Machine-learning estimates for materials that may not exist (not simulated directly)

When a-Ni65Co24B11 is calculated with ML-r²SCAN (remark: a learned potential made the glass), the energy of formation ΔEf is 0.05 eV atom⁻¹.